Approximate values: calculated results with some random noise added.

The entry for Al substituting for Ge next to Al substituting for Ge in argutite (germanium oxide) records the approximate DFT-HSE06 pair binding energy for neutral defects (isolated defects minus complex) as about 0.23 eV.
Note that the approximate DFT-HSE06 metastable charge-state transition level (2−/3−) referenced to the VBM for Na substituting for Zn next to the Zn vacancy in zinc-blende ZnS (remark: Na_Zn–v_Zn can rearrange into a lower defect) is about 1.80 eV.
Method: approximate PBE0; property: charge-state transition level (0/−) referenced to the VBM; structure: Sn substituting for Si next to the Na interstitial in alpha-quartz silicon dioxide (remark: the host may rearrange around Sn_Si–Na_i(-1)); value: about 5.29 eV.
Going by approximate DFT-HSE06, the interface segregation energy with respect to a bulk-like site in In₀.₂₅Ga₀.₇₅N for Mg in place of Ga or In at the interface of In0.25Ga0.75N on GaN(0001) (2.85×10¹⁴ per cm²) should be about 0.00 eV.
This section concerns the interface of Ge₀.₉₆₈₇₅Si₀.₀₃₁₂₅ with Ge₀.₈₄₃₇₅Si₀.₁₅₆₂₅ grown on Si₀.₀₃₁₂₅Ge₀.₉₆₈₇₅(001), whose valence band discontinuity ΔE_v (positive if higher in Si₀.₀₃₁₂₅Ge₀.₉₆₈₇₅) in approximate HSE06 + SOC is about 0.2 eV.
